Machine-learning estimates, not calculations

[ML-predicted HSE06 hybrid DFT] bixbyite Sc2O3, interstitial Sb (Sb_i) diffusion, q = +5: migration barrier = 2.42 eV